compound  symmetry  method  largest clamped film e31f [C/m²]
Na3Li9V4Te12O4  #160  ML-r2SCAN  0.235